{"formula": "LaFe2Pt4", "sg": "P-3, trigonal", "xc": "ML-r²SCAN", "⟨ε2^inter⟩ (800–2500 nm)": 45}